Approximate values: calculated results with some random noise added.

For the migration barrier (in all three dimensions) of Ge$_{\mathrm{i}}$ migration in yttria (Y$_{2}$O$_{3}$) (Ia$\bar{3}$, cubic, bixbyite, net charge +4), approximate r2SCAN yields about 1.99 eV.
The migration barrier (within the (0 0 1) plane) that approximate r2SCAN assigns to Ti$_{\mathrm{i}}$ migration in tungsten diselenide (WSe$_{2}$) (P6$_{3}$/mmc, hexagonal, bulk 2H, singly positive, unpaired electrons: 3) is 0.81 eV.
System: K migration by the interstitial mechanism in GaP (F-43m, zinc-blende, charge +1); functional: approximate HSE06; migration barrier (in all three dimensions): about 1.42 eV.
This section concerns migration of the Si$_{\mathrm{Ta}}$–v$_{\mathrm{Ta}}$ pair in tantalum mononitride (TaN) (P$\bar{6}$m2, hexagonal, WC-type), whose migration barrier (within the (0 0 1) plane) in approximate r2SCAN is about 4.51 eV.
Going by approximate r2SCAN, the migration barrier (in all three dimensions) for He$_{\mathrm{i}}$ migration in aluminum arsenide (AlAs) (F$\bar{4}$3m, cubic, zinc-blende, net charge 0) should be 0.92 eV.
Here the migration barrier (within the (0 0 1) plane) for Al migration by the interstitial mechanism in ZnO (P63mc, wurtzite, charge +3) (remark: In r2SCAN a form with the displaced host atom further from the guest, or the host further rearranged, lies up to 0.3 eV below the lowest compact form) is given by approximate r2SCAN as about 1.66 eV.
Our approximate HSE06 estimate of the migration barrier (in all three dimensions) for Ga$_{\mathrm{i}}$ migration in aluminum oxide (Al$_{2}$O$_{3}$) (R$\bar{3}$c, rhombohedral, corundum, singly positive) is about 1.47 eV.
If approximate r2SCAN is used for migration of the O$_{\mathrm{N}}$–v$_{\mathrm{N}}$ pair in gallium(III) nitride (GaN) (P6$_{3}$mc, hexagonal, wurtzite, doubly positive) (remark: The guest and the vacancy have formal charges of one sign, so they may repel, and be kept together only by the definition), the resulting migration barrier (within the (0 0 1) plane) is about 3.43 eV.
[approximate HSE06] The migration barrier (along [0 0 1]) for Cr$_{\mathrm{i}}$ migration in silicon dioxide (SiO$_{2}$) (P3$_{2}$21, trigonal, α-quartz, net charge 0, unpaired electrons: 4) is 0.2 eV.
For Al migration by the interstitial mechanism in CdTe (F-43m, zinc-blende, charge +1), the migration barrier (in all three dimensions) at the approximate r2SCAN level of theory is about 0.2 eV.
